Machine-learning estimates, not calculations

the hafnium germanate (001)/lithium bromide (100) interface was studied in ML-r2SCAN+rVV10, where its work of separation equals 0.4 J/m².

Within ML-r2SCAN+rVV10, the hafnium dihydride (101)/Cu$_{6}$Sn$_{5}$(001) interface is found to have a work of separation of 1.9 J/m².

the molybdenum trioxide (100)/BaZrN$_{2}$(001) interface was studied in ML-r2SCAN+rVV10, where its work of separation equals 1.2 J/m².

the TiGa$_{3}$(112)/TcP$_{3}$(100) interface was studied in ML-r2SCAN+rVV10 (remark: this method failed a lab check: work of separation), where its work of separation equals 2.3 J/m².

P4/mmm TiAl(101) on Pm-3m ZrRu(100) was studied in ML-r2SCAN+rVV10, where its work of separation equals 4.6 J/m².

Within ML-r2SCAN+rVV10, the interface between platinum(001) and lanthanum phosphate (001) (monazite type) (remark: this method failed a lab check: a work of adhesion's change between two substrates) is found to have a work of separation of 0.9 J/m².

Within ML-r2SCAN+rVV10, the LaZn$_{5}$(0001)/TbHg(111) interface is found to have a work of separation of 2.5 J/m².

Within ML-r2SCAN+rVV10, the YbIn(100)/nickel monoboride (010) interface is found to have a work of separation of 2.5 J/m².

the RbHoO$_{2}$(10$\bar{1}$4)/MgMoN$_{2}$(10$\bar{1}$0) interface was studied in ML-r2SCAN+rVV10, where its work of separation equals 1 J/m².

the platinum diselenide (0001)/potassium chloride (100) interface was studied in ML-r2SCAN+rVV10 (remark: this method failed a lab check: work of separation), where its work of separation equals 0.3 J/m².

Pt3Sn(111) on Ti2N(110) (anti-rutile structure) was studied in ML-r2SCAN+rVV10 (remark: this method has passed no lab check, and failed one on pairs that react), where its work of separation equals 3.9 J/m².

Pt(111) on ZnF2(110) (rutile structure) was studied in ML-r2SCAN+rVV10 (remark: this method failed a lab check: a work of adhesion's change between two substrates), where its work of separation equals 0.6 J/m².

the aluminum(111)/SrMg(111) interface was studied in ML-r2SCAN+rVV10, where its work of separation equals 1.5 J/m².

the PaAs$_{2}$(001)/SrN$_{2}$O$_{6}$(100) interface was studied in ML-r2SCAN+rVV10 (remark: this method failed a lab check: work of separation), where its work of separation equals 0.6 J/m².

Within ML-r2SCAN+rVV10, the radium(110)/aluminum(110) interface is found to have a work of separation of 1.3 J/m².

the yttrium tetraboride (100)/nickel nitride (11$\bar{2}$1) interface was studied in ML-r2SCAN+rVV10, where its work of separation equals 2.9 J/m².